Surrogate-model predictions for real and hypothetical materials (not first-principles results):

orthorhombic Sr5Ga2Sb6 in Pbam, no. 55, substitutional Se on the Sb site by ML-HSE06 (remark: further charges may be stable) → transition level above valence band (+1/0) 0.35 eV
corundum-type Mg4Nb2O9, substitutional Cl on the O site by ML-r²SCAN with HSE06 band edges (remark: further charges may be stable) → transition level above valence band (+1/0) 4.22 eV
tetragonal Ba3In2O6 in I4/mmm, no. 139, substitutional N on the O site by ML-r²SCAN with HSE06 band edges (remark: further charges may be stable) → transition level above valence band (+1/0) 0.67 eV
hexagonal CaTe in P6422, no. 181, H interstitial by ML-HSE06 (remark: further charges may be stable) → transition level above valence band (+1/0) 0.98 eV
monoclinic ordered Cs0.5Na0.5GaSi3P4 in P21/m, no. 11, P monovacancy by ML-HSE06 (remark: further charges may be stable) → transition level above valence band (+1/0) 0.67 eV
GaY3N4 in P-43m, N vacancy by ML-DD-RSH-CAM (remark: further charges may be stable) → transition level above valence band (+1/0) 2.53 eV
monoclinic ordered In0.25Ga0.75N in Cm, no. 8, substitutional Sn on the In site by ML-r²SCAN with HSE06 band edges (remark: further charges may be stable) → transition level above valence band (+1/0) 2.16 eV
monoclinic Sr2DyNbO6 in P21/c, no. 14, substitutional Sc on the Sr site by ML-r²SCAN with HSE06 band edges (remark: further charges may be stable; 4f levels left out) → transition level above valence band (+1/0) 4.30 eV
TbErAg2Se4 in Cmm2, Th on Ag's site by ML-HSE06 (remark: further charges may be stable; 4f levels left out) → transition level above valence band (+1/0) 1.75 eV
Zn2SiO4-II, substitutional Cl on the O site by ML-r²SCAN with HSE06 band edges (remark: further charges may be stable) → transition level above valence band (+1/0) 4.73 eV
monoclinic ZnWO4, native Zn interstitial by ML-HSE06 (remark: further charges may be stable) → transition level above valence band (+1/0) 4.03 eV
orthorhombic LiInSb4 in F222, no. 22, Sb monovacancy by ML-DD-RSH-CAM (remark: further charges may be stable) → transition level above valence band (+1/0) 0.38 eV